Estimated by a model fitted to DFT

P63/mmc Ti3AlC2(0001) on Pm-3m PdCu3(111)
functional: surrogate r²SCAN+rVV10
separation work: 4.38 J m⁻²

film of SmRh(110) (Pm-3m) on lutetium titanate (110) (Fd-3m)
functional: surrogate r²SCAN+rVV10
remark: this method failed a lab check: work of separation
separation work: 1.64 J m⁻²

film of Zr5Te6(10-10) (P-3m1) on diplatinum silicide (101) (I4/mmm)
functional: surrogate r²SCAN+rVV10
separation work: 1.89 J m⁻²

film of zirconium dihydride (112) (I4/mmm) on Co2MnSi(110) (Fm-3m)
functional: surrogate r²SCAN+rVV10
separation work: 2.8 J m⁻²